Values estimated by a neural network for known or invented materials (not calculations):

CoIn3 on β-Ga2O3(-201) by ML-r2SCAN => interfacial energy 0.78 J m⁻²
ordered Mg$_{0.75}$Cd$_{0.25}$ [Pm$\bar{3}$n] by ML-PBEsol => ρ(300 K) 9.9 μΩ cm